Estimates for ideal, clean interfaces

formula & functional & remark & work of separation [J/m2] \\
\hline
hexagonal tungsten diselenide (0001) covered by orthorhombic Cu$_{2}$SnTe$_{3}$(121) & ML-predicted r²SCAN+rVV10 & this method failed a lab check: work of separation & 0.26 \\
orthorhombic lanthanum scandate (001) covered by orthorhombic Nb$_{3}$B$_{4}$(001) & ML-predicted r²SCAN+rVV10 & this method failed a lab check: work of separation & 2.44 \\
cubic barium fluoride (111) covered by hexagonal molybdenum monocarbide (10-11) & ML-predicted r²SCAN+rVV10 & this method failed a lab check: work of separation & 1.05 \\
cubic LaRh$_{2}$(100) covered by cubic ytterbium(111) & ML-predicted r²SCAN+rVV10 & - & 2.53 \\
tetragonal magnesium germanium phosphide (110) covered by tetragonal hafnium dihydride (101) & ML-predicted r²SCAN+rVV10 & this method failed a lab check: work of separation & 1.58 \\
Im-3m Fe(110) on P63/mmc MoTe2(0001) & ML-predicted r²SCAN+rVV10 & this method failed a lab check: work of separation & 1.49 \\
orthorhombic strontium metatantalate (001) covered by cubic cadmium telluride (110) & ML-predicted r²SCAN+rVV10 & - & 0.4 \\
cubic PdCu$_{3}$(100) covered by tetragonal Zr$_{2}$Ni(110) & ML-predicted r²SCAN+rVV10 & - & 3.87 \\
cubic strontium titanate (110) covered by tetragonal strontium hydride chloride (001) & ML-predicted r²SCAN+rVV10 & - & 0.33 \\
cubic nickel(100) covered by orthorhombic AuSn$_{4}$(010) & ML-predicted r²SCAN+rVV10 & - & 2.91 \\
cubic erbium antimonide (100) covered by cubic palladium(100) & ML-predicted r²SCAN+rVV10 & - & 3 \\
V(110) on Sn-ended Zr2SnC(0001) (211 MAX structure) & ML-predicted r²SCAN+rVV10 & this method has passed no lab check, and failed one on pairs that react & 3.69 \\
P-4m2 CdZnTe2(100) [zincblende (110)] on Pnma GeSe(100) & ML-predicted r²SCAN+rVV10 & - & 0.28 \\
cubic LuIr$_{2}$(111) covered by orthorhombic zirconium digermanide (010) & ML-predicted r²SCAN+rVV10 & - & 3.77 \\
cubic lithium iodide (110) covered by cubic cobalt disilicide (110) & ML-predicted r²SCAN+rVV10 & this method failed a lab check: work of separation & 0.51 \\
titanium aluminide (101)/magnesium diboride (10−11) stack & ML-predicted r²SCAN+rVV10 & this method has passed no lab check, and failed one on pairs that react & 3.4 \\
cubic gallium phosphide (100) covered by cubic LuRh$_{2}$(100) & ML-predicted r²SCAN+rVV10 & this method failed a lab check: work of separation & 3.98 \\
W(110) on Si-ended Mo3Si(110) (A15 structure) & ML-predicted r²SCAN+rVV10 & this method has passed no lab check, and failed one on pairs that react & 4.35 \\
cubic zirconia(111) covered by orthorhombic Zr$_{2}$Se(010) & ML-predicted r²SCAN+rVV10 & this method failed a lab check: work of separation & 2.16 \\
palladium(111)/molybdenum monoboride (110) stack & ML-predicted r²SCAN+rVV10 & this method has passed no lab check, and failed one on pairs that react & 4 \\
hexagonal Ta$_{4}$AlC$_{3}$(0001) covered by cubic LaMg$_{3}$(100) & ML-predicted r²SCAN+rVV10 & - & 2.43 \\
P63/mmc Ti2AlN(0001) on P63mc CdSe(0001)A & ML-predicted r²SCAN+rVV10 & this method failed a lab check: work of separation & 2.72 \\
gold(001)/platinum silicide (111) stack & ML-predicted r²SCAN+rVV10 & this method has passed no lab check, and failed one on pairs that react & 2.35 \\
cubic YZn(100) covered by orthorhombic zirconium disilicide (001) & ML-predicted r²SCAN+rVV10 & - & 2.61 \\